# Neural-network predictions for known or invented materials (not calculations)

compound  space group  method  remark  result
film of Pt2Ge on InP(110)  -  ML-r²SCAN  -  interface energy 0.3 J/m²
Pt3Ga on AlP(001)  -  ML-r²SCAN  -  interface energy 0.1 J/m²
MnO8S2  P-3  ML-r²SCAN+U  without LO-TO splitting  top optical phonon 1309 cm-1
NaO6Pd3  C2/m  ML-r²SCANh  -  energy of formation -0.7 eV/atom